To the reader: each result here is what a machine-learned model estimates the named functional would give, not a calculation or measurement. Some random noise has been added.

Note that the ML-r2SCAN minimum segregation energy (interface minus semiconductor interior, at the most favourable site) for W at an interstitial site at an interface site in the Yb (fcc)/Si(100) stack (remark: an idealized interface) is -0.9 eV.
[ML-r2SCAN] The solute segregation energy (energy with the dopant at its preferred interface site less that with it in the semiconductor) for one vanadium atom in an interstitial position in the interfacial region of Mo2N/Ge(100) (remark: an idealized interface) is about -2.8 eV.
Result for a single Te atom replacing Si where amorphous Ta0.7Ga0.3O2.2 meets Si(100) (remark: an idealized interface; a learned potential made the glass), ML-r2SCAN level, segregation energy (minimum dopant energy over interface sites minus its energy within the semiconductor): -0.8 eV.
Applied to the Sc_i defect at the TaGe2 (CrSi2 type)/Si(100) interface (remark: an idealized interface), ML-r2SCAN gives the segregation energy (negative when the best interface site is more stable than a site inside the semiconductor) as -2.09 eV.
The short answer is that the ML-r2SCAN segregation energy for one Co atom in an interstitial position at the plane of contact between YB2 and Si(100) (remark: an idealized interface) is -1.8 eV.
We consider In on the Si sublattice at the interface of Si(111) with an overlayer of LaB6 (remark: an idealized interface), for which the ML-r2SCAN best-site segregation energy is about -1.5 eV.
Property: segregation energy (best interface site versus semiconductor bulk, negative values favour pile-up); system: Sn occupying one Si site at the interface between amorphous AlO1.29N0.14 and Si(100) (remark: an idealized interface; a learned potential made the glass); ML-r2SCAN value: -0.46 eV.
If you need the minimum segregation energy (interface minus semiconductor interior, at the most favourable site) for a single Mg atom replacing Si at an interface site in the amorphous La2O3/Si(100) stack (remark: an idealized interface; a learned potential made the glass), ML-r2SCAN gives -1.8 eV.
Modelling the PdSi (MnP type)/Si(110) heterointerface hosting one Mo atom in an interstitial position (remark: an idealized interface) with ML-r2SCAN, one finds that the segregation energy (final minus initial energy as the dopant leaves the semiconductor interior for the best interface site) is -1.77 eV.
For one Ag atom in an interstitial position at the Y5Si3/Ge(100) interface (remark: an idealized interface), the ML-r2SCAN interfacial segregation energy (energy at the preferred interface site, taking the semiconductor interior as zero) is about -3.33 eV.
The entry for Ga at a site normally held by Ge at the plane of contact between amorphous Sc0.9Si0.1O1.55 and Ge(100) (remark: an idealized interface; a learned potential made the glass) records the ML-r2SCAN interface segregation energy as about -0.8 eV.
